GaAs/In0.75Ga0.25As heterojunction (substrate: Ge(110)) | ML-HSE06 + SOC (remark: this method failed a lab check) | CBO (In0.75Ga0.25As − GaAs): -0.45 eV
Ca4ZrAl2In12 in R32, No. 155 | ML-r2SCAN meta-GGA | compression modulus: 49.1 GPa
Zn8OSe2S5 in C2 | ML-r2SCAN meta-GGA | predicted band gap: 1.80 eV
MgZnSe2 in Pna21, (210) surface | ML-r²SCAN+rVV10 | surface formation energy: 0.54 J/m2